Surrogate-model predictions

We ran estimated r2SCAN+rVV10 on P63/mmc Ta4AlC3 (0001) on top of P-421m BaS3 (101) (remark: this method failed a lab check: work of separation) and found that its interface separation energy is 2.3 J/m^2.

When Pm-3m HoMg(110) on Fd-3m La2Hf2O7(110) is calculated with estimated r2SCAN+rVV10 (remark: this method failed a lab check: work of separation), the interface separation energy is 1.1 J/m^2.

We ran estimated r2SCAN+rVV10 on Fm-3m TaN (100) on top of Pm-3m TiRe (111) and found that its interface separation energy is 4.4 J/m^2.

We ran estimated r2SCAN+rVV10 on I4/mcm CuAl2 (101) on top of Pm-3m TiIr3 (100) and found that its interface separation energy is 5.1 J/m^2.

We ran estimated r2SCAN+rVV10 on Pnma LaInO3 (100) on top of Pna21 BiInO3 (010) and found that its interface separation energy is 2.2 J/m^2.

When Fm-3m Pd (110) on top of P63/mmc Co (10-11) is calculated with estimated r2SCAN+rVV10, the interface separation energy is 3.4 J/m^2.

When Pnma CuSbS2 (001) on top of Pmc21 ScAlN2 (100) [wurtzite (11-20)] is calculated with estimated r2SCAN+rVV10, the interface separation energy is 1 J/m^2.

When I41/amd Sn(110) on P6/mmm NdGa2(0001) is calculated with estimated r2SCAN+rVV10, the interface separation energy is 2.1 J/m^2.

When Ta(110) on Ga2O3(100) (β-gallia structure) is calculated with estimated r2SCAN+rVV10 (remark: this method failed a lab check: a work of adhesion's change between two substrates), the work of interfacial separation per unit area is 2.1 J/m^2.

When Pnma PtGe (001) on top of Cmc21 Bi2GeO5 (100) is calculated with estimated r2SCAN+rVV10 (remark: this method failed a lab check: work of separation), the interface separation energy is 1.3 J/m^2.

We ran estimated r2SCAN+rVV10 on Fd-3m LaMg2 (100) on top of Pm-3m AuZn (110) and found that its interface separation energy is 2.5 J/m^2.

We ran estimated r2SCAN+rVV10 on C2/c NdB3O6 (10-1) on top of Pnma SrHfO3 (101) and found that its interface separation energy is 1.5 J/m^2.

We ran estimated r2SCAN+rVV10 on P63/mmc La (0001) on top of Fm-3m Ir (100) and found that its interface separation energy is 4.8 J/m^2.

When Pnma BaH2 (001) on top of Fm-3m GeTe (100) is calculated with estimated r2SCAN+rVV10, the interface separation energy is 0.6 J/m^2.

When I4/mcm Nb5Si3(101) on Pmc21 AlGaN2(100) [wurtzite (11-20)] is calculated with estimated r2SCAN+rVV10 (remark: this method failed a lab check: work of separation), the interface separation energy is 2.9 J/m^2.

We ran estimated r2SCAN+rVV10 on Pnma Ru2Si (010) on top of Cmcm NaAlF4 (010) (remark: this method failed a lab check: work of separation) and found that its interface separation energy is 0.4 J/m^2.